A fitted model's guesses for real and hypothetical materials.

ML-HSE06 gives Mg on Sc's site in Sc2WO6 [P42/mnm] (remark: further charges may be stable) a transition level above valence band (0/-1) of 0.6 eV.
ML-DD-RSH-CAM gives a W dopant on a P site in Li3PO4 [P2/c] (remark: further charges may be stable) a transition level above valence band (0/-1) of 8.3 eV.
ML-HSE06 gives Cs on P's site in CsKMg2P2 [P4mm] (remark: further charges may be stable) a transition level above valence band (0/-1) of 1.8 eV.
ML-DD-RSH-CAM predicts that a Si dopant on a B site in BiB2O4F [P32] (remark: further charges may be stable) has a transition level above valence band (0/-1) of 6.2 eV.
ML-r2SCAN+rVV10 with HSE06 band edges gives a P dopant on an As site in CdGeAs2 [I-42d] (remark: further charges may be stable) a transition level above valence band (0/-1) of 0.9 eV.
ML-r2SCAN with HSE06 band edges gives a Li dopant on a Cd site in ZnCdS2 [Pna21] (remark: further charges may be stable) a transition level above valence band (0/-1) of 0.3 eV.
ML-r2SCAN+rVV10 with HSE06 band edges predicts that a Li dopant on a Mg site in Cd2MgTe3 [Cc] (remark: further charges may be stable) has a transition level above valence band (0/-1) of 0.2 eV.
ML-r2SCAN with HSE06 band edges gives a N dopant on a S site in aktashite (Hg3Cu6As4S12) (remark: further charges may be stable) a transition level above valence band (0/-1) of 0.0 eV.